Ir6 La1 O11 Se1 (I4/mmm) by ML-r²SCAN => states at Fermi level 0.374 per eV per atom
Ca3Ga3Ni4Sn10Pt18 (C2/m) by ML-r²SCAN => volume 18.2 Å³ per atom